At the ML-r2SCAN meta-GGA level, CsAc(SO4)2 (Pnna) (evaluated at temperature T = 300 K) shows a Γ_4ph as a percentage of Γ_total for heat-carrying phonons of 18.8.

According to ML-r2SCAN meta-GGA, Ti3CoZn2 (P4/mmm) has an absorptive part of the interband relative permittivity at 0.75 eV of 36.2.

According to ML-r2SCAN+U shifted to the HSE06 gap, Li2VO(AsO4)2 (I4cm) has an Abbe number of 37.9.

According to ML-r2SCAN meta-GGA, RhRuO4 (Cmmm) has a DOS at EF of 0.328 per eV per atom.